{"compound": "Ba3Bi2S7", "space_group": "C2/m", "method": "ML-r2SCAN and r2SCAN+rVV10", "static permittivity": 19.1}